Values estimated by a neural network

formula; symmetry; case; method; remark; result
La2PbTe; R-3m; -; ML-r2SCAN+rVV10; -; Drude plasma frequency 1.5 eV
La2YTa3O12; C2/c; -; ML-r2SCAN; -; ε(0) 20
Mn14FeCo(101); P4/mmm, no. 123; -; ML-r2SCAN; -; surface energy σ 1.9 J/m^2
Ba2RhTaO6; P63/mmc, no. 194; -; ML-r2SCAN; -; G 80 GPa
GdSi on AlGaN2(000-1); -; -; ML-r2SCAN with HSE06 band edges; "this method failed a lab check; 4f levels left out"; electron injection barrier 1.8 eV
GaAl3B5; P-3m1, no. 164; -; ML-r2SCAN; -; estimated band gap 0.0 eV
Co3SnSb2; I4/mmm; (001) surface; ML-r2SCAN; -; surface energy σ 0.8 J/m^2
amorphous La45C42B6Ti7 oxide; -; -; ML-r2SCAN+rVV10; a learned potential made the glass; E-modulus 66 GPa
Sr3Ti2O7; I4/mmm, no. 139; strontium vacancy (Vac_Sr) diffusion, ion charge: 2, path: the easiest; ML-r2SCAN on a learned potential's paths; -; migration barrier 1.8 eV
TlAuO2; R-3m, no. 166; -; ML-r2SCAN; without LO-TO splitting; highest optical phonon frequency at Γ 630 cm^-1
amorphous niobium scandium oxide (Nb0.51Sc0.49O2.01); -; -; ML-r2SCAN with HSE06's shift; "a learned potential made the glass; this method failed a lab check"; estimated E_Tauc 4.4 eV
Li2PbTeO6; P312; -; ML-r2SCANh; -; ε(0) 13
Ca2PdAlO6; P21/c, no. 14; -; ML-SCAN; -; estimated band gap 0.0 eV
In0.3125Al0.6875P0.5Sb0.5/In0.9375Al0.0625P on InP(001); -; -; ML-HSE06 + SOC; this method failed a lab check; conduction band offset (second layer relative to the first layer) -0.5 eV
amorphous Si16.8Sc16Sr10.4O34.7N22.2; -; -; ML-r2SCAN; a learned potential made the glass; estimated band gap including tail states 3.0 eV
Ti5W2C7; P-1; -; ML-r2SCAN; -; Drude plasma frequency 3.8 eV
MgSiN2; Pna21; (010) surface, from the bulk band edges; ML-r2SCAN; -; E_vac − E_VBM 5.8 eV
Ba2OBr2; Ibam, no. 72; -; ML-r2SCAN, averaged at 300 K, over all directions; -; direction-averaged hole mass 4 m_0
Ti(0001) coating on zinc blende-type SiC(110); -; -; ML-r2SCAN+rVV10; this method failed a lab check; work of separation W_sep 4.6 J/m^2
amorphous Ga6Se94; -; -; ML-r2SCAN+rVV10; a learned potential made the glass; E-modulus 13 GPa
Sr3Ru/amorphous HfO2 interface; -; -; ML-r2SCAN; "a learned potential made the glass; this method failed a lab check"; effective workfunction Φ_eff 3.2 eV
ordered GeSe0.5S0.5; Pmc21, no. 26; cobalt dopant on a germanium site (Co_Ge); ML-DD-RSH-CAM; further charges may be stable; trap level Et − Ev (+/0) 0.0 eV
LiBa2ReN4; P21/m, no. 11; -; ML-r2SCAN; -; optical dielectric constant 5.0
GaAs0.375P0.625/CdS0.6875Te0.3125 on In0.81Al0.19As(001); -; -; ML-HSE06 + SOC; this method failed a lab check; valence band offset (first layer relative to the second layer) 0.6 eV